Surrogate-model predictions

ML-estimated DFT-HSE06 run on 4H-SiC, vanadium atom occupying a carbon lattice site adjacent to a carbon-on-silicon antisite defect (remark: shallow levels aren't counted) finished: E(0/-) - E_VBM = 2.6 eV